Surrogate-model predictions

4H-SiC, Cd on C's site next to Cl on C's site | ML-predicted HSE06 | binding energy for Cd_C(-2) + Cl_C(+2) → Cd_C–Cl_C(0): 1.95 eV
polar orthorhombic HfO2, W on Hf's site next to interstitial Fe | ML-predicted HSE06 (remark: shallow levels aren't counted) | (+2/+1) level measured from the valence band maximum: 3.24 eV